# Neural-network predictions for real and hypothetical materials (not first-principles results)

Calculations on Y3Zr8ScAs4Se4 [Imma, #74] with ML-DFT-r2SCAN yield a plasma frequency of 2.92 eV.
Calculations on TiVIr6 [R3m] with ML-DFT-r2SCAN yield a plasma frequency of 4.71 eV.
With ML-DFT-r2SCAN, we obtain for CaIn3Ge4 [P3] a plasma frequency of 2.82 eV.
Calculations on Lu4ZrMn2In3Se14 [C2, #5] with ML-r²SCAN+rVV10 yield a plasma frequency of 0.88 eV.
Calculations on Sc2Mg2Pt [I4/mmm, #139] with ML-DFT-r2SCAN yield a plasma frequency of 4.29 eV.
With ML-DFT-r2SCAN, we obtain for SmPt2RhSi [P4/nmm, #129] a plasma frequency of 3.66 eV.
Calculations on Zr3FeB4 [Pmmm] with ML-DFT-r2SCAN yield a plasma frequency of 2.68 eV.
Calculations on CaZrNi4 [F-43m] with ML-DFT-r2SCAN yield a plasma frequency of 3.00 eV.
With ML-DFT-r2SCAN, we obtain for TiZnSi [P6_3/mmc, #194] a plasma frequency of 2.84 eV.
With ML-DFT-r2SCAN, we obtain for Ba2GaPt4Si3 [Fmm2] a plasma frequency of 3.98 eV.
Calculations on Sr2Ni3Si4Ge [P-4m2] with ML-DFT-r2SCAN yield a plasma frequency of 4.39 eV.
With ML-DFT-r2SCAN, we obtain for Ti7Pd9Sb9 [C2, #5] a plasma frequency of 1.00 eV.
Calculations on Mg12Ti15Zn6Cu2Ni [Immm, #71] with ML-DFT-r2SCAN yield a plasma frequency of 1.76 eV.
Calculations on Ca8Hf9Mg3Ir6Rh [C2/m] with ML-DFT-r2SCAN yield a plasma frequency of 2.12 eV.
With ML-DFT-r2SCAN, we obtain for Sc2NbGeB [P1] a plasma frequency of 2.35 eV.
With ML-DFT-r2SCAN, we obtain for Mg2Ni5 [C2/c] a plasma frequency of 3.39 eV.
Calculations on Ti2Nb4Al9Ge3 [Pmm2, #25] with ML-DFT-r2SCAN yield a plasma frequency of 2.59 eV.
With ML-DFT-r2SCAN, we obtain for BaTa2NbGaSi2 [R-3m, #166] a plasma frequency of 2.85 eV.
With ML-DFT-r2SCAN, we obtain for Sc8Al14SiNi4Ge7S2 [I4/mmm, #139] a plasma frequency of 2.81 eV.
With ML-DFT-r2SCAN, we obtain for BaSrRh4As4 [Cmmm] a plasma frequency of 3.44 eV.
Calculations on Ho2Lu2AlN [P-6] with ML-DFT-r2SCAN yield a plasma frequency of 2.53 eV.
Calculations on Mg6AgZn5 [Cmmm] with ML-DFT-r2SCAN yield a plasma frequency of 7.71 eV.
Calculations on Ca6Pd5Mn [Cmme, #67] with ML-DFT-r2SCAN yield a plasma frequency of 3.13 eV.
With ML-DFT-r2SCAN, we obtain for LaSn3Ru6 [R-3m, #166] a plasma frequency of 2.81 eV.